Machine-learning estimates, not calculations

| crystal | method | remark | work of separation per unit area [J m-2] |
|---|---|---|---|
| Im-3m Fe(110) on Pnma PdSi(111) | surrogate r²SCAN+rVV10 | - | 4.15 |
| P63/mmc Be(10-11) on C2/m Ga2O3(100) | surrogate r²SCAN+rVV10 | this method failed a lab check: work of separation | 0.95 |